Wherever a method is named below, the value is a machine-learned estimate of what it would give, not a calculation or measurement. Some random noise has been added.

Surrogate HSE06 | the defect in silicon made by adding vanadium at an interstitial site to a vacancy with one C on neighbouring lattice sites | trap binding energy (last interstitial only, all species neutral, positive if trapped) | 3.7 eV
Using surrogate r2SCAN, we find that the dopant segregation energy (best interface site relative to the semiconductor interior, negative if the interface is preferred) for interstitial Mn at the ScGe/Si(001) interface (remark: an idealized interface) is -2.0 eV.
System: Co(0001)/Al-ended Ti2AlN(0001) (211 MAX structure) with 1/3 ML of N between film and substrate (remark: not checked against measurements); functional: surrogate r2SCAN; work of separation: 3.15 J/m2.
For a complex of the Ca_Ge substitutional defect and interstitial Al at nearest-neighbour separation in germanium, the pair dissociation energy (energy needed to split the neutral pair into isolated neutral defects) at the surrogate HSE06 level of theory is 2.48 eV.
In the case of a defect pair in wurtzite GaN with the W_i defect next to one Zn atom in an interstitial position (remark: all defects neutral), the pair binding energy from surrogate HSE06 is 0.9 eV.
Property: energy of segregation (dopant at the optimal interface site minus dopant in the semiconductor); system: an interface between Bi and Ge(111) containing substitutional As on the Ge site (remark: an idealized interface); surrogate r2SCAN value: -0.3 eV.
Based on surrogate r2SCAN+rVV10, the relaxed separation work for the Sn(100)/TaN(001) (rock salt structure) interface with 1/3 ML of C (remark: this method has passed no lab check, and failed one on pairs that react) is estimated at 1.3 J/m2.
What does surrogate r2SCAN give for the work of separation (relaxed, with the impurity staying on whichever surface gives the lower energy) of an interface holding 11.4 atoms/nm² of O between Ag(111) and IrO2(110) (rutile structure) (remark: not checked against measurements)? 2.04 J/m2.
Next is Cu at an interstitial site and In occupying one Al site side by side in LaAlO3, where surrogate HSE06 puts the pair binding energy (neutral charge states, negative if unbound) at 0.9 eV.
For reference, the surrogate HSE06 binding energy (separated minus paired, all defects neutral) for the H-on-F substitution and an interstitial Cl atom side by side in CaF2 (Fm-3m) is about 3.95 eV.
At the surrogate HSE06 level, the binding energy of the added interstitial for interstitial vanadium attached to a vacancy with four Te on neighbouring lattice sites in Ge (remark: all defects neutral) is 0.7 eV.
The surrogate HSE06 value of the binding energy (cost of moving the two defects far apart, all species neutral) for InGaZnO4 with one Sb atom in place of a host Ga atom sitting right next to a vacant Zn site is 4.44 eV.
Estimated segregation energy per dopant atom for Se substituting for Si at the junction of Hf2Au (relaxed from COD 1510176) and Si(110) (remark: an idealized interface) (surrogate r2SCAN): -2.6 eV.
The pair binding energy (energy of the isolated neutral defects minus that of the neutral pair) for a pair of adjacent defects in SiGe, ordered as zinc blende (the real alloy is random) comprising the Au interstitial and Br at a site normally held by Si, according to surrogate HSE06, is about 2.10 eV.
